Rough figures, taken from calculations and perturbed at random.

The migration energy barrier Em parallel to the (1 0 0) plane that approximate HSE06 assigns to Ag hopping between interstitial positions in monoclinic HfO2 (2+ charge state, unpaired electrons: 1) is about 2.83 eV.
Using approximate r²SCAN, we find that the migration energy (Em) parallel to [0 0 1] for Ga hopping between interstitial positions in zircon-type ZrSiO4 (1+ charge state) is 0.24 eV.
Based on approximate HSE06, the migration energy barrier Em parallel to the (0 0 1) plane for La hopping between interstitial positions in anatase TiO2 (3+ charge state) is estimated at 1.86 eV.
The predicted migration energy (Em) parallel to [0 1 0] for vacancy-assisted diffusion of substitutional Ge on Si sites in orthorhombic NiSi, using approximate r²SCAN, is 1.29 eV.
Density functional theory with approximate HSE06 puts the 3D migration barrier for S migration by the vacancy mechanism in ZnSe (F-43m, zinc-blende, on Se's site, paired with a vacancy of Se, charge +2) at about 1.3 eV.
Question: For vacancy-assisted diffusion of substitutional F on O sites in hexagonal La2O3 (1+ charge state) (remark: At the highest saddle the closed shell isn't the lowest electronic state; In r2SCAN a state with 2 unpaired electrons is lower at the lowest form or the saddle, and no path was calculated in it), what is the migration energy barrier Em parallel to the (0 0 1) plane in approximate r²SCAN? Answer: about 1.78 eV.
Result for Br hopping between interstitial positions in ZnTe (1+ charge state) (remark: The final single points moved r2SCAN's barrier by -0.15 eV, so it depends on the k-points, or on which electronic state a run finds), approximate r²SCAN level, 3D migration barrier: 0.3 eV.
With exchange and correlation described by approximate HSE06, the 3D migration barrier for vacancy-assisted diffusion of substitutional Al on In sites in InP (3- charge state) is 2.1 eV.
For the 3D migration barrier of vacancy-assisted diffusion of substitutional Zn on Pt sites in Pt, approximate r²SCAN yields 0.89 eV.
Approximate r²SCAN 3D migration barrier for Pt migration by the interstitial mechanism in SiGe (F-43m, ordered zinc-blende, charge 0): about 0.15 eV.
System: Be hopping between interstitial positions in zinc-blende BN (2+ charge state); functional: approximate r²SCAN; 3D migration barrier: about 2.21 eV.
Method: approximate HSE06; property: migration energy barrier Em parallel to the (0 0 1) plane; structure: Mn hopping between interstitial positions in 4H-SiC (2+ charge state, unpaired electrons: 5); value: 2.58 eV.
Next is La hopping between interstitial positions in ZnTe (3+ charge state) (remark: The r2SCAN search in the smaller supercell gave a path whose top lies 0.3 eV above this path's highest saddle in that same cell), where approximate r²SCAN puts the 3D migration barrier at about 1.13 eV.
Within the approximate HSE06 approximation, the migration energy (Em) parallel to [0 0 1] for B hopping between interstitial positions in β-Si3N4 (1- charge state) takes the value about 0.2 eV.
Note on Pt migration by the interstitial mechanism in GeO2 (P42/mnm, rutile, charge +2): migration energy (Em) parallel to [0 0 1] with approximate HSE06 is about 1.5 eV.
